ML-r2SCAN meta-GGA gives amorphous SiO2/HfO2 with a mixed-oxide dipole layer (75% Sm, 25% Ta) (remark: a learned potential made the glass; this method failed a lab check; the HfO2 is largely crystalline) a threshold-voltage change (ΔVTH) of -0.357 V.